Surrogate-model predictions

Within ML-HSE, the (Ta_W–Cd_W) defect complex in 2H-tungsten diselenide is found to have a complex binding energy for Cd_W²⁻ + Ta_W⁻ → (Cd_W-Ta_W)³⁻ (positive = bound) of -0.89 eV.

Within ML-estimated HSE, the (Na_In–La_Zn) defect complex in monoclinic InGaZnO4 (IGZO) in P2/m (ordered mixed crystal) is found to have a complex binding energy for p-type limit, E_F = E_v (positive = bound) of 0.23 eV.

The (Te_O–Sr_Hf) defect complex in monoclinic hafnium oxide was studied in ML-predicted HSE, where its complex binding energy for Sr_Hf⁰ + Te_O⁴⁺ → (Sr_Hf-Te_O)⁴⁺ (positive = bound) equals 3.71 eV.

Within ML-estimated HSE, the (Cu_i–Cl_O) defect complex in m-zirconia is found to have a complex binding energy for Cl_O⁺ + Cu_i⁻ → (Cl_O-Cu_i)⁰ (positive = bound) of 0.75 eV.

Al on Mo's site next to C on S's site in 2H-MoS2 in P63/mmc was studied in surrogate HSE, where its complex binding energy for Al_Mo⁻ + C_S⁰ → (Al_Mo-C_S)⁻ (positive = bound) equals 0.61 eV.

As on Si's site next to Zn on Si's site in alpha-quartz SiO2 in P3221 was studied in ML-predicted HSE, where its complex binding energy for n-type limit, E_F = E_c (positive = bound) equals -1.37 eV.

Within surrogate HSE, the (W_Ga–F_As) defect complex in cubic gallium arsenide is found to have a complex binding energy for E_F = E_v + E_g/2 (positive = bound) of 1.29 eV.

Lu on Hf's site next to a vacancy of Zr in HfZrO4 in Pc (an ordered alloy) was studied in ML-estimated HSE, where its complex binding energy for Lu_Hf⁻ + Vac_Zr⁰ → (Lu_Hf-Vac_Zr)⁻ (positive = bound) equals 0.43 eV.

Within ML-HSE, the (K_i–La_Al) defect complex in theta-alumina in C2/m is found to have a complex binding energy for La_Al⁰ + K_i⁻ → (La_Al-K_i)⁻ (positive = bound) of 0.63 eV.

The (Ge_Si–Fe_Si) defect complex in β-silicon nitride in P6_3/m was studied in ML-estimated HSE, where its complex binding energy for neutral pair from neutral constituents (positive = bound) equals 0.04 eV.

The (Li_i–Mg_Y) defect complex in cubic yttrium oxide in Ia-3 was studied in surrogate HSE, where its complex binding energy for n-type limit, E_F = E_c (positive = bound) equals 0.19 eV.

Within surrogate HSE, a pair made of a vanadium interstitial defect and a substitutional F impurity at the O site in monoclinic gallium oxide is found to have a complex binding energy for neutral pair from neutral constituents (positive = bound) of 0.14 eV.